Estimated by a model fitted to DFT

* Sr(001)/rutile-structured MgF2(101) interface: ML-predicted r²SCAN+rVV10 (remark: this method failed a lab check: a work of adhesion's change between two substrates) separation work 0.54 J m⁻²